## InBiBa2Se5 (Cmc2_1), bismuth-site lead
ML-r2SCAN+rVV10 with HSE06 band edges results
remark: further charges may be stable
transition level above valence band (0/-1): 0.42 eV

## AlGaCu2Se2S2 (C2), gallium-site zinc
ML-r2SCAN with HSE06 band edges results
remark: further charges may be stable
transition level above valence band (0/-1): 0.11 eV

## PdGeS3 (P2_1/m), sulfur-on-germanium antisite defect
ML-HSE06 hybrid DFT results
remark: further charges may be stable
transition level above valence band (0/-1): 1.15 eV

## SnCu2SiTe2S2 (C2), copper monovacancy
ML-HSE06 hybrid DFT results
remark: further charges may be stable
transition level above valence band (0/-1): 0.03 eV

## SbP2O7 (Pna2_1), antimony monovacancy
ML-HSE06 hybrid DFT results
remark: further charges may be stable
transition level above valence band (0/-1): 1.36 eV

## CdYCsTe3 (Cmcm), cadmium-site silicon
ML-HSE06 hybrid DFT results
remark: further charges may be stable
transition level above valence band (0/-1): 1.78 eV

## MgAlSbTe (Pmn21), K on Al's site
ML-DD-RSH-CAM results
remark: further charges may be stable
transition level above valence band (0/-1): 0.72 eV

## PtS (P42/mmc), Cr on Pt's site
ML-HSE06 hybrid DFT results
remark: further charges may be stable
transition level above valence band (0/-1): 1.32 eV

## MoTe2 (P6_3/mmc), molybdenum-site niobium
ML-r2SCAN+rVV10 with HSE06 band edges results
remark: further charges may be stable
transition level above valence band (0/-1): 0.15 eV

## ErBi2O4Cl (P4/mmm), Sn on Bi's site
ML-HSE06 hybrid DFT results
remark: further charges may be stable; 4f levels left out
transition level above valence band (0/-1): 1.75 eV

## InP (F-43m), indium-site iron
ML-DD-RSH-CAM results
remark: further charges may be stable
transition level above valence band (0/-1): 0.73 eV

## W2SrO7 (P2_1/c), tungsten-site titanium
ML-r2SCAN with HSE06 band edges results
remark: further charges may be stable
transition level above valence band (0/-1): 1.57 eV

## PaLaO4 (C2/c), protactinium monovacancy
ML-r2SCAN with HSE06 band edges results
remark: further charges may be stable
transition level above valence band (0/-1): 1.47 eV

## Ba3(VO4)2 (R-3m), interstitial O
ML-DD-RSH-CAM results
remark: further charges may be stable
transition level above valence band (0/-1): 4.29 eV

## FeAs4 (C222_1), arsenic-site nitrogen
ML-HSE06 hybrid DFT results
remark: further charges may be stable
transition level above valence band (0/-1): 1.12 eV

## Ga3Sr3Ge2SbO14 (P321), oxygen-site nitrogen
ML-HSE06 hybrid DFT results
remark: further charges may be stable
transition level above valence band (0/-1): 2.54 eV

## Ag2In3NaP3S5 (P-1), phosphorus-site carbon
ML-HSE06 hybrid DFT results
remark: further charges may be stable
transition level above valence band (0/-1): 0.14 eV

## MoRb3O5 (I4/mcm), molybdenum-site tantalum
ML-r2SCAN with HSE06 band edges results
remark: further charges may be stable
transition level above valence band (0/-1): 1.38 eV

## WSeS (P-6m2), selenium-on-tungsten antisite defect
ML-DD-RSH-CAM results
remark: further charges may be stable
transition level above valence band (0/-1): 1.02 eV

## NiIn2Se4 (P1), Ni on In's site
ML-HSE06 hybrid DFT results
remark: further charges may be stable
transition level above valence band (0/-1): 0.25 eV

## LiInGa2 (I-42d), Mg on In's site
ML-r2SCAN+rVV10 with HSE06 band edges results
remark: further charges may be stable
transition level above valence band (0/-1): 0.00 eV

## CdAl2Te4 (I-4), Te on Cd's site
ML-DD-RSH-CAM results
remark: further charges may be stable
transition level above valence band (0/-1): 1.72 eV

## IrRhHf2As2 (Pm), arsenic-site silicon
ML-HSE06 hybrid DFT results
remark: further charges may be stable
transition level above valence band (0/-1): 0.01 eV

## RbGe3As3 (Pnma), C on As's site
ML-HSE06 hybrid DFT results
remark: further charges may be stable
transition level above valence band (0/-1): 0.13 eV